Approximate values: calculated results with some random noise added.

Modelling an YOI/SnS van der Waals heterostructure with approximate r2SCAN+rVV10 with HSE06 band edges, one finds that the band offset CBM(YOI) − CBM(SnS) is 0.5 eV.
Next is BiITe on In2Se3-oct, where approximate r2SCAN+rVV10 with HSE06 band edges puts the band offset CBM(BiITe) − CBM(In2Se3-oct) at about 0.72 eV.
Within the approximate r2SCAN+rVV10 with HSE06 band edges approximation, the band offset CBM(In2Se3-tet) − CBM(MoSi2N4) for an In2Se3-tet/MoSi2N4 van der Waals heterostructure takes the value -0.4 eV.
The short answer is that the approximate r2SCAN+rVV10 with HSE06 band edges band offset CBM(In2Se3-oct) − CBM(PtO2) for an In2Se3-oct/PtO2 van der Waals heterostructure is about -0.2 eV.
Note that the approximate r2SCAN+rVV10 with HSE06 band edges band offset CBM(SnS2) − CBM(In2Se3-oct) for SnS2 on In2Se3-oct is about 0.5 eV.
Going by approximate r2SCAN+rVV10 with HSE06 band edges, the band offset CBM(ZrS3) − CBM(ZrNCl) for a ZrS3/ZrNCl van der Waals heterostructure should be about -0.14 eV.
